Estimated by a model fitted to DFT

crystal & theory & remark & result \\
\hline
Im-3m Mo(100) on P4/nmm HfSiS(001) & ML-predicted r2SCAN+rVV10 & - & interface separation energy 2.37 J/m2 \\
ε-GaSe(0001)/AlGaN$_{2}$(110) [wurtzite (10-10)] & ML-predicted r2SCAN+rVV10 & - & interface separation energy 0.37 J/m2 \\
F-43m BAs(110) on P4/mbm KAlF4(001) & ML-predicted r2SCAN+rVV10 & - & interface separation energy 0.14 J/m2 \\
Pm-3m TbMg(111) on I4/mmm In(001) & ML-predicted r2SCAN+rVV10 & - & interface separation energy 2.19 J/m2 \\
Na$_{2}$PtO$_{2}$(001)/PdS(101) & ML-predicted r2SCAN+rVV10 & - & interface separation energy 0.93 J/m2 \\
R-3m RbLuSe2(10-14) on Pnma SnS(100) & ML-predicted r2SCAN+rVV10 & - & interface separation energy 0.41 J/m2 \\
TaNi$_{3}$(001)/TmAu(111) & ML-predicted r2SCAN+rVV10 & - & interface separation energy 3.42 J/m2 \\
cubic Cs2PtCl6 (111)/monoclinic V2O5 (001) & ML-predicted r2SCAN+rVV10 & - & interface separation energy 0.17 J/m2 \\
CuGaSe$_{2}$(110)/Ag$_{2}$O(110) & ML-predicted r2SCAN+rVV10 & - & interface separation energy 1.23 J/m2 \\
FeB(001)/NaTmS$_{2}$(10-14) & ML-predicted r2SCAN+rVV10 & this method failed a lab check: work of separation & interface separation energy 1.53 J/m2 \\
W-terminated W$_{2}$B(001)/Li(110) interface & ML-predicted r2SCAN+rVV10 & this method has passed no lab check, and failed one on pairs that react & work of interfacial separation per unit area 2.5 J/m2 \\
Cu$_{2}$SnTe$_{3}$(121)/CuTe(001) & ML-predicted r2SCAN+rVV10 & - & interface separation energy 0.28 J/m2 \\